La2ScCu4Sb3 [P-4m2]
functional: ML-DFT-r2SCAN
shear modulus: 38.6 GPa